# Properties predicted by machine learning for real and hypothetical materials (not simulated directly)

According to ML-r2SCAN+rVV10, amorphous (Al2O3)0.365(SiO2)0.54(Na2O)0.095 (remark: a learned potential made the glass) has a Young's modulus of 87 GPa.
According to ML-r2SCAN, amorphous Co55B23Hf22 (remark: a learned potential made the glass; the modulus is about 15% above a fully relaxed glass's) has a Young's modulus of 173 GPa.